Estimates from a network trained on simulations for possibly hypothetical materials (not first-principles results)

With ML-HSE06 + SOC, we obtain for the Ga₀.₀₆₂₅In₀.₉₃₇₅P/Ga₀.₃₇₅In₀.₆₂₅P heterojunction, coherently strained to (110)-oriented InP (remark: this method failed a lab check) a CBO (In₀.₆₂₅Ga₀.₃₇₅P relative to In₀.₉₃₇₅Ga₀.₀₆₂₅P) of -0.03 eV.
With ML-r2SCAN+rVV10 with HSE06 band edges, we obtain for the BiOBr monolayer/Os(0001) interface (remark: this method failed a lab check) a Schottky barrier height for electrons of -0.36 eV.
Calculations on Ti(0001)/M′-fergusonite-structured YTaO₄(1̄11) with ML-r2SCAN+rVV10 with HSE06 band edges yield a Schottky barrier height for electrons of 1.26 eV.
Calculations on orthorhombic Ge5 In1 Ni1 Y2 [Amm2] with ML-r2SCAN yield a plasma frequency ωp of 4.06 eV.
With ML-HSE06, we obtain for triclinic C1 O7 Si1 Y2 [P1̄] an estimated VBM–CBM gap of 6.82 eV.
With ML-r2SCAN+rVV10 with HSE06 band edges, we obtain for Fm-3m BaO(100) on I4/mcm BaTe2(112) a VBO (BaO relative to BaTe₂) of -1.66 eV.
With ML-HSE06, we obtain for orthorhombic Se5 Tb2 Zr1 [Pnma] an ε∞ of 9.0.
Calculations on a neutral vacant Y site (Vac(Y)) in rhombohedral S1 Y4 [R3̄m] (Y-rich) with ML-r2SCAN yield a defect formation enthalpy ΔHf of 1.75 eV.
Calculations on α-FeSi2 on AlGaN2(10-10) with ML-r2SCAN with HSE06 band edges (remark: this method failed a lab check) yield a Schottky barrier height for electrons of 1.52 eV.
Calculations on the Ga₀.₈₇₅Al₀.₁₂₅Sb/AlSb₀.₆₈₇₅As₀.₃₁₂₅ heterojunction, coherently strained to (001)-oriented InP with ML-HSE06 + SOC (remark: this method failed a lab check) yield a VBO (Al₀.₁₂₅Ga₀.₈₇₅Sb relative to AlAs₀.₃₁₂₅Sb₀.₆₈₇₅) of 0.67 eV.
With ML-r2SCAN, we obtain for monoclinic O7 Pb3 Tc2 [P2₁] (at a temperature of 300 K) a lattice thermal conductivity without isotope scattering of 1.53 W m-1 K-1.
With ML-r2SCAN, we obtain for the interchange of one Sb atom and one V atom in rhombohedral Ba1 O11 Sb2 V2 [R3̄m] (charge: 0) a site-exchange energy for two neighboring atoms of 2.16 eV.
With ML-r2SCAN+rVV10, we obtain for Te₃SeO₈(001) on In₄Te₃(010) (remark: this method failed a lab check) a work of interfacial separation of 0.15 J/m^2.
Calculations on MnNi5P [Fd-3m] with ML-r2SCAN+D4 yield a bulk modulus of 201 GPa.
With ML-HSE06, we obtain for trigonal Ge2 Mg1 Sr1 Zn2 [P3̄m1] an estimated VBM–CBM gap of 0.00 eV.
Calculations on a solid solution of gold in palladium at a temperature of 500 K with ML-r2SCAN yield a grain-boundary segregation free energy ΔG_seg of -0.17 eV.
Calculations on monoclinic In2 O8 Si2 Sr1 [P2₁/c] with ML-HSE06 yield an estimated VBM–CBM gap of 4.64 eV.
With ML-r2SCAN, we obtain for tetragonal Cr1 Pt8 [I4/mmm] a formation energy from the elements of -0.17 eV/atom.
Calculations on a Cr₃Si/CdZnTe₂(001) stack with ML-r2SCAN yield a specific interfacial energy of 2.07 J/m^2.
Calculations on triclinic Au2 Ra1 Se4 Si1 [P1̄] with ML-r2SCAN yield an electronic dielectric permittivity εel (r2SCAN meta-GGA) of 6.47.
Calculations on amorphous Al₀.₅₆Pb₀.₄₄Ox with ML-r2SCAN (remark: a learned potential made the glass) yield a dielectric constant κ (static) of 13.7.
With ML-r2SCAN, we obtain for amorphous Ta38Si34Y28 oxynitride with 40% N (remark: a learned potential made the glass) an estimated bandgap energy with band tails included of 2.76 eV.
With ML-r2SCAN, we obtain for orthorhombic Ag2 Li1 O4 V1(101) [C222₁] a surface energy per unit area of 0.49 J/m^2.
With ML-r2SCAN with hybrid band edges, we obtain for Ge₇Sn with an a-La₀.₆Sc₀.₄O₁.₅ overlayer (remark: a learned potential made the glass; this method failed a lab check) a conduction band offset (La₀.₆Sc₀.₄O₁.₅ relative to Ge₇Sn) of 3.21 eV.